Estimates for ideal, clean interfaces

According to ML-r2SCAN+rVV10, Na(110) (Im-3m) on Cu<sub>2</sub>HgSiTe<sub>4</sub>(110) (I-42m) (remark: this method failed a lab check: work of separation) has a W<sub>sep</sub> of 1.3 J m⁻².
According to ML-r2SCAN+rVV10, Si-terminated A15-type Mo<sub>3</sub>Si(110) with a Ti(0001) overlayer (remark: this method has passed no lab check, and failed one on pairs that react) has a W<sub>sep</sub> of 4.66 J m⁻².